CuLuSrSe2S (No. 63) was studied in ML-r2SCAN meta-GGA, where its hole effective mass mp* equals 0.83 m0. TiCrNaO4 (No. 11) was studied in ML-r2SCAN meta-GGA, where its hole effective mass mp* equals 6.3 m0. Ba2BN2F (No. 166) was studied in ML-r2SCAN meta-GGA, where its hole effective mass mp* equals 2.14 m0. IrLaSr3O6 (No. 12) was studied in ML-r2SCAN meta-GGA, where its hole effective mass mp* equals 4.7 m0. SiTeO (No. 14) was studied in ML-r2SCAN+rVV10, where its hole effective mass mp* equals 1.04 m0. VZr2YO8 (No. 5) was studied in ML-r2SCAN meta-GGA, where its hole effective mass mp* equals 2.72 m0. Within ML-r2SCAN meta-GGA, silver tetrafluoroaurate (AgAuF4) (No. 140) is found to have a hole effective mass mp* of 4.3 m0. Within ML-r2SCAN meta-GGA, TiCdK2Se4 (No. 121) is found to have a hole effective mass mp* of 1.28 m0. Within ML-r2SCAN+rVV10, Cs3TlXeBr2F6 (P1) is found to have a hole effective mass mp* of 5.3 m0. Within ML-r2SCAN meta-GGA, WCu4Cr3S8 (No. 2) is found to have a hole effective mass mp* of 1.48 m0. Within ML-r2SCAN+rVV10, Ge20H30CN18O10 (P-3m1) is found to have a hole effective mass mp* of 2.97 m0. Within ML-r2SCAN+rVV10, NpAgBr5 (No. 15) is found to have a hole effective mass mp* of 4.2 m0.